* Ti(101̄1) contact to single-layer antimonene: ML-r2SCAN+rVV10 with HSE06 band edges (remark: this method failed a lab check) Schottky barrier to the conduction band 1.03 eV
* monolayer MoSSe (S side down) on HfSiS: ML-r2SCAN+rVV10 with HSE06 band edges (remark: this method failed a lab check) Schottky barrier to the conduction band 0.48 eV
* TiTe₂ contact to single-layer Sb₂Te₃: ML-r2SCAN+rVV10 with HSE06 band edges (remark: this method failed a lab check) Schottky barrier to the conduction band 0.39 eV
* Mg(0001) contact to single-layer SnSe₂: ML-r2SCAN+rVV10 with HSE06 band edges (remark: this method failed a lab check) Schottky barrier to the conduction band 0.09 eV
* As(0001) contact to single-layer GaS: ML-r2SCAN+rVV10 with HSE06 band edges (remark: this method failed a lab check) Schottky barrier to the conduction band 0.76 eV
* In(101) contact to single-layer GaTe: ML-r2SCAN+rVV10 with HSE06 band edges (remark: this method failed a lab check) Schottky barrier to the conduction band 0.41 eV
* monolayer SnO on RuO2(110): ML-r2SCAN+rVV10 with HSE06 band edges (remark: this method failed a lab check) Schottky barrier to the conduction band 2.32 eV
* 1T-TaS₂ contact to single-layer MoS₂: ML-r2SCAN+rVV10 with HSE06 band edges (remark: this method failed a lab check) Schottky barrier to the conduction band 1.06 eV
* Rh(110) contact to single-layer BiOCl: ML-r2SCAN+rVV10 with HSE06 band edges (remark: this method failed a lab check) Schottky barrier to the conduction band -0.22 eV
* Ta₂Se contact to single-layer MoSSe (Se side down): ML-r2SCAN+rVV10 with HSE06 band edges (remark: this method failed a lab check) Schottky barrier to the conduction band 0.41 eV
* NbN(100) contact to single-layer MoSe₂: ML-r2SCAN+rVV10 with HSE06 band edges (remark: this method failed a lab check) Schottky barrier to the conduction band 0.33 eV
* Ti(101̄1) contact to single-layer GaTe: ML-r2SCAN+rVV10 with HSE06 band edges (remark: this method failed a lab check) Schottky barrier to the conduction band 0.97 eV
* Sn(100) contact to single-layer HfS₂: ML-r2SCAN+rVV10 with HSE06 band edges (remark: this method failed a lab check) Schottky barrier to the conduction band 0.28 eV
* Ag(111) contact to single-layer MoSi₂N₄: ML-r2SCAN+rVV10 with HSE06 band edges (remark: this method failed a lab check) Schottky barrier to the conduction band 0.12 eV
* Sb(011̄2) contact to single-layer MoS₂: ML-r2SCAN+rVV10 with HSE06 band edges (remark: this method failed a lab check) Schottky barrier to the conduction band 0.33 eV
* RuO₂(110) contact to single-layer WSe₂: ML-r2SCAN+rVV10 with HSE06 band edges (remark: this method failed a lab check) Schottky barrier to the conduction band 1.63 eV